{"compound": "amorphous Zn₀.₈₄In₀.₀₈W₀.₀₈O₁.₂", "method": "ML-r²SCAN", "remark": "a learned potential made the glass", "static dielectric constant ε_0": 14.3}
{"compound": "amorphous Ba₀.₅₃Hf₀.₄₇O₁.₄₇", "method": "ML-r²SCAN", "remark": "a learned potential made the glass", "static dielectric constant ε_0": 15.3}
{"compound": "Er2HfS5", "space_group": "Pnma", "system": "interstitial H, in the growth that favours it most", "method": "ML-r2SCAN with HSE06 band edges", "remark": "further charges may be stable", "midgap formation energy [eV]": 1.42}
{"compound": "Sn on AlGaAs2(110)", "method": "ML-r²SCAN", "interfacial energy [J/m²]": 0.53}
{"compound": "monoclinic EuY₈Co₁₄Te₇", "space_group": "P2₁", "method": "ML-GGA-PBEsol", "estimated E_gap [eV]": 0.00}
{"compound": "Sr7Mg4O13", "space_group": "P21/c", "method": "ML-r2SCAN+U", "remark": "without LO-TO splitting", "highest phonon wavenumber at q = 0 (without LO–TO splitting) [cm-1]": 803}
{"compound": "tetragonal Ca₃BeSi₂O₈", "space_group": "I4̄", "method": "ML-r2SCAN, quasi-harmonic to first order", "mean linear thermal expansion coefficient at 300 K from r2SCAN [×10⁻⁶ K⁻¹]": 9.6}
{"compound": "amorphous Ge₀.₀₇Si₀.₄₂Se₀.₅₁", "method": "an ML model of a learned potential", "mass per unit volume [g/cm^3]": 3.36}
{"compound": "monoclinic Sr₂Bi₂Te₅", "space_group": "P2₁/c", "system": "(111)-oriented surface", "method": "ML-r²SCAN", "surface energy σ [J/m²]": 0.29}
{"compound": "Al0.75Ga0.25P/ZnS0.5Se0.3125Te0.1875 on In0.1875Al0.8125P(001)", "method": "ML-HSE06 + SOC", "remark": "this method failed a lab check", "valence band lineup (first layer measured from the second layer) [eV]": -0.10}
{"compound": "tetragonal SnAs", "space_group": "I4mm", "system": "single As ↔ Sn site swap, charge: 0", "method": "ML-r²SCAN", "energy required to interchange two atoms on nearby lattice sites [eV]": 0.83}
{"compound": "Al₀.₀₆₂₅Ga₀.₉₃₇₅As₀.₈₁₂₅P₀.₁₈₇₅/Ge heterostructure, (001) orientation, at the in-plane lattice constant of In₀.₁₈₇₅Al₀.₈₁₂₅P", "method": "ML-HSE06 + SOC", "remark": "this method failed a lab check", "conduction band lineup (second layer measured from the first layer) [eV]": -0.15}
{"compound": "V", "space_group": "Im-3m", "system": "dilute Mn solute", "method": "ML-r²SCAN", "enthalpy of dissolution of the solute from its elemental form [eV]": -0.34}
{"compound": "cubic Cu₆Pt₁₆Ge₇", "space_group": "Fm3̄m", "method": "ML-r2SCAN, quasi-harmonic to first order", "mean linear thermal expansion coefficient at 300 K from r2SCAN [×10⁻⁶ K⁻¹]": 11.7}
{"compound": "trigonal Zn₂Ge₃O₈", "space_group": "P3̄", "system": "(101̄0)-oriented surface", "method": "ML-r²SCAN", "surface energy σ [J/m²]": 1.20}
{"compound": "In₀.₆₈₇₅Al₀.₁₂₅Ga₀.₁₈₇₅As/In₀.₂₅Al₀.₁₂₅Ga₀.₆₂₅As heterostructure, (001) orientation, at the in-plane lattice constant of InP", "method": "ML-HSE06 + SOC", "remark": "this method failed a lab check", "valence band lineup (first layer measured from the second layer) [eV]": -0.04}